Values estimated by a neural network for materials that may not exist (not first-principles results).

ML-DFT (r2SCAN) run on Sr3Ta8Nb2InO17 [R3] finished: intraband plasma frequency = 1.58 eV
ML-DFT (r2SCAN) run on BaCa₂PbF₈ [#139] finished: CBM effective mass = 1.20 mₑ